Note: every value here is a machine-learned estimate of the named method's result; none was calculated or measured. Some random noise has been added.

Next is a film of Ag(001) on C49-type TiSi2(111) with B at 0.54 monolayer coverage at the interface (remark: not checked against measurements), where ML-r2SCAN puts the relaxed work of adhesion at 1.34 J/m².
Property: work of separation; system: rock salt-type TiN(001) covered first with 5.1 atoms of B per square nanometre and then with Mg(0001) (remark: not checked against measurements); ML-r2SCAN value: 1.4 J/m2.
In the case of the Pb(111)/AlPO4(10-12) (berlinite structure) stack with B at 1.00 monolayer coverage between the layers (remark: this method failed a lab check: a work of adhesion's change between two substrates), the relaxed separation work from ML-r2SCAN+rVV10 is 0.2 J/m².
[ML-r2SCAN] The impurity-modified work of separation for the Pd(111)/rutile-type IrO2(101) interface after the addition of N at 3.1 atoms per nm² (remark: not checked against measurements) is 1.1 J/m2.
